Learned estimates of DFT results for known or invented materials (not first-principles results)

B14H9ClN2 (P2_1) | ML-r²SCAN+rVV10 | electron effective mass for density of states calculations 5.5 mₑ
NaLi2Cu6P3Se12 (Pmn21) | ML-r²SCAN+rVV10 | electron effective mass for density of states calculations 1.00 mₑ
LaAgSn2Te4 (P2/m) | ML-r²SCAN+rVV10 | electron effective mass for density of states calculations 0.69 mₑ
MnO(TeO4) (Pnma) | ML-r²SCAN+U | electron effective mass for density of states calculations 2.8 mₑ